monoclinic Zr8Mn5Rh3S9O18 in P21/m by ML-r2SCAN+U -> E(next same-spin CB) − E(lowest CB) 0.05 eV
monoclinic Ba4AlFe2SnO10 in Cm by ML-r2SCAN+U -> E(next same-spin CB) − E(lowest CB) 0.42 eV
monoclinic LaMnAlSe3 in P21/m by ML-r2SCAN+rVV10 -> E(next same-spin CB) − E(lowest CB) 0.22 eV
tetragonal NbCd2RuO7 in I-42m by ML-r2SCAN -> E(next same-spin CB) − E(lowest CB) 0.18 eV
monoclinic La4Ga3CrO12 in P21/m by ML-r2SCAN -> E(next same-spin CB) − E(lowest CB) 0.04 eV
monoclinic CaLaMnTaO6 in Pc by ML-r2SCAN+U -> E(next same-spin CB) − E(lowest CB) 0.01 eV
Tl2CuPdF6 in P4/mmm by ML-r2SCAN+U -> E(next same-spin CB) − E(lowest CB) 0.62 eV
BaMnI2O7 in P-1 by ML-r2SCAN+U -> E(next same-spin CB) − E(lowest CB) 0.11 eV
Na3Fe2SbO6 in C2/m by ML-r2SCAN+U -> E(next same-spin CB) − E(lowest CB) 1.42 eV
C14H30CuN8O2S2 in P-1 by ML-r2SCAN+rVV10 -> E(next same-spin CB) − E(lowest CB) 1.82 eV
orthorhombic Cs3Rb3Pu2F14 in C222 by ML-r2SCAN+U -> E(next same-spin CB) − E(lowest CB) 0.02 eV
orthorhombic Zn2MnFeO5 in Pnma by ML-r2SCAN+U -> E(next same-spin CB) − E(lowest CB) 0.02 eV
cubic Ce2FeO4 in Fd-3m by ML-r2SCAN+U -> E(next same-spin CB) − E(lowest CB) 0.15 eV
trigonal Na3MnGa2Ir3SeS9 in P-3 by ML-r2SCAN -> E(next same-spin CB) − E(lowest CB) 0.09 eV
tetragonal TlCrW2O7 in P-421m by ML-r2SCAN+U -> E(next same-spin CB) − E(lowest CB) 0.05 eV
tetragonal LaCeS2F2 in P4mm by ML-r2SCAN -> E(next same-spin CB) − E(lowest CB) 0.52 eV
trigonal AcCrMoO6 in P312 by ML-r2SCAN+U -> E(next same-spin CB) − E(lowest CB) 0.25 eV
monoclinic RaIn2NiO5 in C2/c by ML-r2SCAN+U -> E(next same-spin CB) − E(lowest CB) 1.54 eV
trigonal SrNi2F6 in P-31m by ML-r2SCAN+U -> E(next same-spin CB) − E(lowest CB) 0.02 eV
V2O9 in C2/c by ML-r2SCAN+rVV10 -> E(next same-spin CB) − E(lowest CB) 0.02 eV
cubic LiCs2MoF6 in Fm-3m by ML-r2SCAN+U -> E(next same-spin CB) − E(lowest CB) 0.02 eV
Sr2CoPuF6 in Fm-3m by ML-r2SCAN+U -> E(next same-spin CB) − E(lowest CB) 0.12 eV
monoclinic Rb4Sr2TiCo4N4O8 in Pm by ML-r2SCAN -> E(next same-spin CB) − E(lowest CB) 0.03 eV
tetragonal Cu2Cl3F in P4/n by ML-r2SCAN+U+rVV10 -> E(next same-spin CB) − E(lowest CB) 0.01 eV
triclinic LiCo(SeO4)2 in P-1 by ML-r2SCAN+U -> E(next same-spin CB) − E(lowest CB) 0.16 eV
rhombohedral Cs2FrVF6 in R-3m by ML-r2SCAN+U -> E(next same-spin CB) − E(lowest CB) 1.75 eV
rhombohedral Ca3TiCrB3O11 in R-3 by ML-r2SCAN+U -> E(next same-spin CB) − E(lowest CB) 0.01 eV
cubic LiTl2MoF6 in Fm-3m by ML-r2SCAN+U -> E(next same-spin CB) − E(lowest CB) 0.92 eV
tetragonal KCuU2O2Se2 in P-4m2 by ML-r2SCAN -> E(next same-spin CB) − E(lowest CB) 0.08 eV
rhombohedral Ta3Cr6TeO24 in R3 by ML-r2SCAN -> E(next same-spin CB) − E(lowest CB) 0.04 eV
monoclinic NaCrTi2O6 in C2/c by ML-r2SCAN+U -> E(next same-spin CB) − E(lowest CB) 0.01 eV
MgMn2F6 in R3 by ML-r2SCAN+U -> E(next same-spin CB) − E(lowest CB) 1.95 eV